Output of a DFT surrogate

Calculations on NaSr2Y2AsS4 in C2/m with ML-DFT-r2SCAN yield an index of refraction (n) of 2.47.
Calculations on Na2CdGeS4 in I-4 with ML-r2SCAN and r2SCAN+rVV10 yield an index of refraction (n) of 2.06.
Calculations on SrAgBiSe3 in P21/m with ML-DFT-HSE06 yield an index of refraction (n) of 2.91.
Calculations on C2H4B2O2 in C2/c with ML-HSE06, on the structure from r2SCAN+rVV10, of the electrons alone, at long wavelengths yield an index of refraction (n) of 1.628.
With ML-r2SCANh, of the electrons alone, at long wavelengths, we obtain for Al4In2Sn3As14 in R-3 an index of refraction (n) of 3.58.
With ML-HSE06, of the electrons alone, at long wavelengths, we obtain for KLaSe2 in R-3m an index of refraction (n) of 2.18.
With ML-DFT-r2SCAN, we obtain for KTa(PO4)2 in P-3 an index of refraction (n) of 1.666.
With ML-DFT-r2SCAN, we obtain for MoO3 in P212121 an index of refraction (n) of 2.30.
With ML-r2SCAN+U, of the electrons alone, at long wavelengths, we obtain for MoSe3 in I41md an index of refraction (n) of 3.39.
Calculations on Mg3ZnSi3Sb6Se in R3 with ML-r2SCANh, of the electrons alone, at long wavelengths yield an index of refraction (n) of 3.11.
Calculations on Ca5Nb4O15 in P-3m1 with ML-DFT-HSE06 yield an index of refraction (n) of 2.08.
Calculations on CdAl2(SbO4)2(OH)2 in P21/c with ML-r2SCAN+U and HSE06 yield an index of refraction (n) of 1.83.
Calculations on BH26C27N4Cl7 in R3 with ML-DFT-HSE06 yield an index of refraction (n) of 1.68.
Calculations on Rb2Mo2O7 in C2/c with ML-DFT-HSE06 yield an index of refraction (n) of 1.645.
With ML-r2SCAN, of the electrons alone, at long wavelengths, we obtain for Ti6Al10CdGeCO28 in P1 an index of refraction (n) of 2.04.
With ML-r2SCAN and r2SCAN+rVV10, we obtain for Fr3Dy8Te6Au9S14 in P1 an index of refraction (n) of 2.69.
With ML-DFT-HSE06, we obtain for MgZnAl4O8 in R3m an index of refraction (n) of 1.74.
With ML-r2SCAN+rVV10 and HSE06, we obtain for RbBaLiGeTe4 in R-3 an index of refraction (n) of 2.38.
Calculations on CsTh2(PS4)3 in C2/c with ML-DFT-HSE06 yield an index of refraction (n) of 2.17.
Calculations on NaGdP4O12 in C2/c with ML-r2SCAN+U and HSE06 yield an index of refraction (n) of 1.597.
Calculations on KAcO2 in R-3m with ML-DFT-r2SCAN yield an index of refraction (n) of 1.84.
Calculations on NaBa4Sb3O12 in Im-3m with ML-DFT-HSE06 yield an index of refraction (n) of 1.94.
With ML-DFT-HSE06, we obtain for Sr2CaO3 in P-3m1 an index of refraction (n) of 1.83.
With ML-DFT-HSE06, we obtain for Zn3CrN4 in I-42m an index of refraction (n) of 2.77.